At the ML-HSE level, rhombohedral As2S3 [R-3] shows a predicted least direct gap of 2.80 eV.
At the ML-HSE level, rhombohedral Ra2TeS [R-3m] shows a predicted least direct gap of 2.76 eV.
At the ML-r2SCAN+U level, rhombohedral NiY2CaO6 [R3c] shows a predicted least direct gap of 1.82 eV.
According to ML-r2SCAN+U, rhombohedral CrMn2LiF8 [R32] has a predicted least direct gap of 2.89 eV.
According to ML-HSE, orthorhombic AcTl2K3O6 [Cmm2] has a predicted least direct gap of 2.05 eV.
At the ML-r2SCAN+rVV10 level, orthorhombic TiK2At2O4 [Cmmm] shows a predicted least direct gap of 1.42 eV.
At the ML-HSE level, orthorhombic NbLaMg2N4 [Pmn21] shows a predicted least direct gap of 3.77 eV.
At the ML-HSE level, trigonal SbPoCl [P3m1] shows a predicted least direct gap of 0.88 eV.
According to ML-HSE, RaLi2Zn2SiS6 [P-1] has a predicted least direct gap of 4.02 eV.
According to ML-r2SCAN+U, monoclinic LiMgCrP2O8 [Cm] has a predicted least direct gap of 3.05 eV.
According to ML-rev-vdW-DF2, rhombohedral Sc2Te2O [R-3m] has a predicted least direct gap of 0.78 eV.
At the ML-HSE level, monoclinic V2ThO7 [P21] shows a predicted least direct gap of 4.67 eV.
At the ML-r²SCAN level, trigonal HBaRhF6 [P-31c] shows a predicted least direct gap of 2.29 eV.
According to ML-r²SCAN, monoclinic Mg2PN3 [C2/c] has a predicted least direct gap of 4.27 eV.
According to ML-HSE, monoclinic TiTlF7 [P21/c] has a predicted least direct gap of 5.16 eV.
At the ML-HSE level, monoclinic HgS2O5 [P21/c] shows a predicted least direct gap of 4.09 eV.
At the ML-r²SCAN level, monoclinic LiVP2O8 [P21/m] shows a predicted least direct gap of 1.60 eV.
According to ML-r²SCAN, KDP-type NH6AsO4 has a predicted least direct gap of 5.08 eV.
According to ML-r2SCAN+rVV10, monoclinic URbOS2 [P21/m] has a predicted least direct gap of 1.24 eV.
According to ML-r²SCAN, monoclinic BaSbS3 [P21/c] has a predicted least direct gap of 2.06 eV.
At the ML-r2SCAN+rVV10 level, rhombohedral In2YTlI6 [R3] shows a predicted least direct gap of 2.73 eV.
According to ML-r2SCANh, orthorhombic Zn2SiO4 [Pnma] has a predicted least direct gap of 4.51 eV.
According to ML-r2SCAN+U, monoclinic RuCuNa2F8 [C2/m] has a predicted least direct gap of 1.12 eV.
At the ML-HSE06+D3 level, monoclinic Sr4BO4N [P2] shows a predicted least direct gap of 3.20 eV.
At the ML-r2SCAN+rVV10 level, orthorhombic PbCa2F6 [Pnma] shows a predicted least direct gap of 5.64 eV.
According to ML-HSE, Na2MgSiO4 [Pna21] has a predicted least direct gap of 5.70 eV.
At the ML-r²SCAN level, InZr3N5 [P21/m] shows a predicted least direct gap of 1.33 eV.
According to ML-HSE, Tm4Zr3O12 [P-1] (remark: 4f levels left out) has a predicted least direct gap of 6.05 eV.
According to ML-r²SCAN, tetragonal TiTa2HfN6 [I-42m] has a predicted least direct gap of 1.06 eV.
According to ML-HSE, monoclinic Si2CuC2O6 [P21/c] has a predicted least direct gap of 3.57 eV.
According to ML-HSE, rhombohedral ZrBi2SrO6 [R3] has a predicted least direct gap of 4.31 eV.
At the ML-HSE level, trigonal Ni2SiO4 [P-3m1] shows a predicted least direct gap of 5.04 eV.